# A fitted model's guesses for possibly hypothetical materials (not simulated directly)

Within ML-r²SCAN+U shifted to the HSE06 gap, ErCuZnSrO6 (R3) is found to have a n(589 nm) of 3.75.
Within ML-r2SCAN, ScZr5In3 (P6_3/mcm) is found to have a R(550 nm) of 50.8 %.